Estimates, from a fitted model

Columns: ML-estimated formation enthalpy [eV/atom]; ML-estimated thermal conductivity κ [W/(m K)]; ML-estimated Debye temperature Θ_D [K]; ML-estimated shear modulus μ [GPa]
La4TlSbS8: -1.9 0.68 246 27
Mg0.85Zn0.15S0.89 (magnesium zinc sulfide) (Fm-3m): -1.6 2.60 472 45
Hf0.06Zr0.94N0.56: -1.5 16.6 404 90
ZrH4: -0.33 14.0 572 51
CeTe6 (cerium telluride): -0.61 7.3 156 16
H3BN2: -0.50 5.6 439 13
Cs2NaLaO6 (cesium sodium lanthanum oxide): -1.8 0.82 238 19
Zn2Si: -0.06 8.5 413 51
Lu3Au4 intermetallic: -0.9 20.8 188 36
PrNiSn2 intermetallic: -0.68 17.6 259 37
TiV2S7 (titanium vanadium sulfide): -1.0 2.12 307 22
Fd-3m Ni1.6Mg0.4GeO4: -1.8 6.7 611 90
P-3m1 Si4Zn5: -0.02 9.2 392 45
Pr0.85Sm0.15H3 (praseodymium samarium hydride): -0.61 2.96 392 45
KGdO2 (potassium gadolinium oxide): -3.0 4.79 375 48
Y2Sn17 intermetallic: -0.27 19.2 183 17
Si3Ag4Hg2O10: -1.6 1.35 242 22
Ni3As (nickel arsenide): -0.32 13.5 327 54
Mn0.8Sn0.2S2 (manganese tin sulfide): -0.67 2.71 320 32
calcium arsenate (Ca3(AsO4)2) (R-3m): -2.6 3.18 452 43
NdAgO2 (neodymium silver oxide): -2.4 4.73 255 28
Pr8Ga4GeO20: -3.2 2.14 398 52
KTl: -0.21 3.03 122 6.4
YBrO: -3.3 3.88 261 27
Pd3P2 (palladium phosphide): -0.54 19.7 245 39
Eu2Pd2O7 (europium palladium oxide): -1.9 5.4 400 75
InGa5S9 (indium gallium sulfide): -0.9 1.52 286 22
Ga5Pt: -0.34 23.2 291 44
Ba0.8Mg0.2O (barium magnesium oxide): -2.9 1.35 305 38
Cu0.92Co2.07O0.2S3.8: -0.52 5.2 357 42
TaC0.8964N0.0996: -0.76 36.0 559 210
CsMg2O2 (cesium magnesium oxide): -2.3 7.7 349 33